ML-RPBE predicts that the (102) surface of Li2CrVSe4 (P2/m) has an energy of nitrogen adsorption with the revised Perdew–Burke–Ernzerhof (RPBE) functional of 1.39 eV.
an ML model of the study of adsorption in HSE06+D4 (starting from r²SCAN's structures) gives a (11-20)-oriented LaSc5In3 surface (P63/mcm) an energy of adsorption of NH3 from the D4-corrected HSE06 hybrid functional of -1.42 eV.
ML-HSE06 hybrid DFT gives interstitial P in MgP2N4 (I-42d) (remark: further charges may be stable) a (0/+) level relative to the valence band maximum of 3.05 eV.
ML-HSE06 hybrid DFT predicts that substitutional Al on the Be site in beryllium dichloride (Ibam) (remark: further charges may be stable) has a (0/+) level relative to the valence band maximum of 4.98 eV.
ML-r2SCAN meta-GGA predicts that a (101)-oriented Zr5Mn4Al surface (P4/mmm) has a surface energy γ of 1.79 J/m².
ML-r2SCAN meta-GGA gives amorphous Hf74Al26 (remark: a learned potential made the glass) a density of 11.68 g/cm3.
ML-HSE06 hybrid DFT gives BiMgNbO5 (P21/c) a predicted bandgap of 4.50 eV.
ML-r²SCAN+rVV10 predicts that C2221 Y3TaO7(010) on Pnma YCuS2(101) (remark: this method failed a lab check) has a W_sep of 1.23 J/m².
ML-r²SCAN with HSE06's shift gives a-SrHfAlSiOxNy (Sr:Hf:Al:Si = 30:28:25:17, O:N = 81:19) (remark: a learned potential made the glass; this method failed a lab check) a predicted Tauc band gap of 4.43 eV.
ML-r2SCAN meta-GGA predicts that SrPd4In2 (I4/mcm) has a formation enthalpy of -0.62 eV per atom.
ML-r²SCAN with HSE06 band edges predicts that substitutional Ir on the Rh site in CsRbRhF6 (P3m1) (at the chemical potential limit most favorable to the defect) (remark: further charges may be stable) has a defect formation energy at mid-gap of 0.30 eV.
ML-r²SCAN+rVV10 predicts that monolayer SnSe2 on NiTe2 has an unrelaxed W_sep of 0.32 J/m².
ML-r2SCAN meta-GGA predicts that MnTiTe3 (P21/m) has a predicted bandgap of 0.00 eV.
ML-r²SCAN+rVV10 with HSE06 band edges gives a cubic AuZn (110)/6H SiC (0001)B stack (remark: this method failed a lab check) an E_c − E_F at the interface of 1.46 eV.
ML-r²SCAN with HSE06's shift gives a-Si0.48Al0.35B0.17O1.74 (remark: a learned potential made the glass; this method failed a lab check) a predicted Tauc band gap of 6.75 eV.
ML-r²SCAN+rVV10 predicts that a (10-14)-oriented Al7Se10 surface (R32) has a surface energy γ of 0.55 J/m².
ML-r2SCAN meta-GGA predicts that a (101)-oriented ordered Ge2.5Sn0.5S2 surface (C2/m) has a r²SCAN adsorption energy of CO of -0.38 eV.
ML-r²SCAN+U and HSE06 gives ZnMgMoO4 (C2/c) a static dielectric constant ε_0 of 11.5.
ML-r²SCAN with HSE06 band edges predicts that a WB2/Si (110) stack, with Pd segregated at the interface (remark: this method failed a lab check) has an E_c − E_F at the interface of 0.60 eV.
ML-r2SCAN meta-GGA gives Mg2Ru5GaB2 (Pmc21) a formation enthalpy of -0.26 eV per atom.
ML-r²SCAN+rVV10 predicts that cubic GaAs (100) with a cubic CuAu3 (110) overlayer (remark: this method failed a lab check) has a W_sep of 2.01 J/m².
ML-r²SCAN+U predicts that MnCrO(AsO4) (Pnma) has a predicted bandgap of 1.04 eV.
ML-RPBE gives a (311)-oriented Hf2ZrGe2 surface (Cmmm) an energy of oxygen adsorption with the revised Perdew–Burke–Ernzerhof (RPBE) functional of -3.01 eV.
ML-r²SCAN+D3 predicts that a-As0.68Sb0.08Se0.24 (remark: a learned potential made the glass) has an energy of formation (E_form) of 0.06 eV per atom.